# Neural-network predictions for real and hypothetical materials

ML-r2SCAN+rVV10 shifted to the HSE06 gap gives RbDy2Ag3Te5 (space group Cmcm, #63) a lowest photon energy with direct absorption coefficient α_dir ≥ 1 μm⁻¹ of 2.01 eV.
ML-r2SCAN+rVV10 shifted to the HSE06 gap predicts that C16H18Br2N4 (space group P-1, #2) has a lowest photon energy with direct absorption coefficient α_dir ≥ 1 μm⁻¹ of 4.15 eV.
ML-r2SCAN shifted to the HSE06 gap gives LiCrS2 (space group P63/mmc, #194) a lowest photon energy with direct absorption coefficient α_dir ≥ 1 μm⁻¹ of 2.87 eV.
ML-r2SCAN+U shifted to the HSE06 gap gives YBi3O6 (space group P21/c) a lowest photon energy with direct absorption coefficient α_dir ≥ 1 μm⁻¹ of 3.69 eV.
ML-r2SCAN+U shifted to the HSE06 gap predicts that TlLu(CO3)2 (space group P-3m1, #164) has a lowest photon energy with direct absorption coefficient α_dir ≥ 1 μm⁻¹ of 5.95 eV.
ML-r2SCAN+U shifted to the HSE06 gap predicts that Mn14O15 (space group P-1, #2) has a lowest photon energy with direct absorption coefficient α_dir ≥ 1 μm⁻¹ of 2.02 eV.
ML-r2SCAN shifted to the HSE06 gap predicts that ScYSeO6 (space group P-31c, #163) has a lowest photon energy with direct absorption coefficient α_dir ≥ 1 μm⁻¹ of 4.85 eV.
ML-r2SCAN+rVV10 shifted to the HSE06 gap gives Ba2Sr2ZrTiS8 (space group P4/nmm) a lowest photon energy with direct absorption coefficient α_dir ≥ 1 μm⁻¹ of 1.57 eV.
ML-r2SCAN shifted to the HSE06 gap predicts that Cd2Sn(As2O7)2 (space group C2/c) has a lowest photon energy with direct absorption coefficient α_dir ≥ 1 μm⁻¹ of 4.42 eV.
ML-r2SCAN shifted to the HSE06 gap + SOC gives Sr4BiSbTe (space group Cmcm, #63) a lowest photon energy with direct absorption coefficient α_dir ≥ 1 μm⁻¹ of 1.19 eV.
ML-r2SCAN+U shifted to the HSE06 gap predicts that Al3Cr2TeWO12 (space group P21/m, #11) has a lowest photon energy with direct absorption coefficient α_dir ≥ 1 μm⁻¹ of 2.49 eV.
ML-r2SCAN shifted to the HSE06 gap + SOC predicts that SbAlTeO6 (space group P312) has a lowest photon energy with direct absorption coefficient α_dir ≥ 1 μm⁻¹ of 2.72 eV.
ML-r2SCAN shifted to the HSE06 gap gives CsPd(HF2)F4 (space group C2, #5) a lowest photon energy with direct absorption coefficient α_dir ≥ 1 μm⁻¹ of 4.07 eV.
ML-r2SCAN+rVV10 shifted to the HSE06 gap predicts that Ca3MgBr8 (space group R-3m, #166) has a lowest photon energy with direct absorption coefficient α_dir ≥ 1 μm⁻¹ of 5.67 eV.
ML-r2SCAN+U shifted to the HSE06 gap predicts that RbNiP3O9 (space group R3) has a lowest photon energy with direct absorption coefficient α_dir ≥ 1 μm⁻¹ of 6.41 eV.
ML-r2SCAN+rVV10 shifted to the HSE06 gap predicts that Rb5LiO2Te (space group P4/mmm, #123) has a lowest photon energy with direct absorption coefficient α_dir ≥ 1 μm⁻¹ of 2.34 eV.
ML-r2SCAN+rVV10 shifted to the HSE06 gap gives KGdTe2 (space group R-3m, #166) a lowest photon energy with direct absorption coefficient α_dir ≥ 1 μm⁻¹ of 2.50 eV.
ML-r2SCAN shifted to the HSE06 gap + SOC predicts that Dy3Au3Bi4 (space group Pnma, #62) has a lowest photon energy with direct absorption coefficient α_dir ≥ 1 μm⁻¹ of 0.61 eV.
ML-r2SCAN+rVV10 shifted to the HSE06 gap gives C8H8O2Se (space group P-1) a lowest photon energy with direct absorption coefficient α_dir ≥ 1 μm⁻¹ of 3.73 eV.
ML-r2SCAN+U shifted to the HSE06 gap gives SrMnF5 (space group C2/c, #15) a lowest photon energy with direct absorption coefficient α_dir ≥ 1 μm⁻¹ of 4.64 eV.
ML-r2SCAN shifted to the HSE06 gap gives CaMnS2 (space group R3m, #160) a lowest photon energy with direct absorption coefficient α_dir ≥ 1 μm⁻¹ of 3.50 eV.
ML-r2SCAN+U+rVV10 shifted to the HSE06 gap predicts that TlCoInCl6 (space group C2, #5) has a lowest photon energy with direct absorption coefficient α_dir ≥ 1 μm⁻¹ of 4.04 eV.
ML-r2SCAN shifted to the HSE06 gap predicts that Na2Rh2SnO6 (space group C2/m, #12) has a lowest photon energy with direct absorption coefficient α_dir ≥ 1 μm⁻¹ of 3.83 eV.
ML-r2SCAN shifted to the HSE06 gap gives KNaZnP2O7 (space group P21/c) a lowest photon energy with direct absorption coefficient α_dir ≥ 1 μm⁻¹ of 7.07 eV.
ML-r2SCAN shifted to the HSE06 gap gives CuVO2(BiO3) (space group Pbcm, #57) a lowest photon energy with direct absorption coefficient α_dir ≥ 1 μm⁻¹ of 3.54 eV.
ML-r2SCAN+rVV10 shifted to the HSE06 gap gives C6H7BrCl2O3Pb (space group P21/c, #14) a lowest photon energy with direct absorption coefficient α_dir ≥ 1 μm⁻¹ of 4.54 eV.
ML-r2SCAN+rVV10 shifted to the HSE06 gap gives C26H24FeN6O6 (space group P-1, #2) a lowest photon energy with direct absorption coefficient α_dir ≥ 1 μm⁻¹ of 2.70 eV.
ML-r2SCAN shifted to the HSE06 gap predicts that Ba8Gd8SnO21 (space group P-1, #2) has a lowest photon energy with direct absorption coefficient α_dir ≥ 1 μm⁻¹ of 3.46 eV.
ML-r2SCAN+rVV10 shifted to the HSE06 gap gives Rb2TiTeO6 (space group R3, #146) a lowest photon energy with direct absorption coefficient α_dir ≥ 1 μm⁻¹ of 4.51 eV.
ML-r2SCAN+rVV10 shifted to the HSE06 gap gives CsRb2BP2 (space group P-3) a lowest photon energy with direct absorption coefficient α_dir ≥ 1 μm⁻¹ of 2.75 eV.
ML-r2SCAN shifted to the HSE06 gap gives Dion–Jacobson rubidium calcium tantalate a lowest photon energy with direct absorption coefficient α_dir ≥ 1 μm⁻¹ of 5.01 eV.
ML-r2SCAN shifted to the HSE06 gap predicts that SrAg2O2 (space group I41/amd, #141) has a lowest photon energy with direct absorption coefficient α_dir ≥ 1 μm⁻¹ of 3.16 eV.